Calculated results with some random noise added

One S atom in place of a host O atom next to Ag on the Zn sublattice in wurtzite ZnO (P63mc) was studied in approximate HSE06, where its transition level for +3/0 relative to the VBM equals 0.36 eV.

One Ga atom in place of a host Si atom in the first coordination shell of substitutional C on the O site in α-quartz SiO2 (P3221) was studied in approximate HSE06 (remark: C_O–Ga_Si can rearrange into a lower defect), where its -1/-2 ionization level above the VBM equals 6.01 eV.

Sn substituting for Hf paired with W at a Hf site in monoclinic HfO2 was studied in approximate HSE06, where its transition level above valence band (+2/+1) equals 2.53 eV.

Within approximate HSE06, Ga on Al's site next to Zr on Al's site in sapphire (Al2O3) (remark: some electrons of Ga_Al–Zr_Al(-2) may be the host's own) is found to have a transition level above valence band (-1/-2) of 7.37 eV.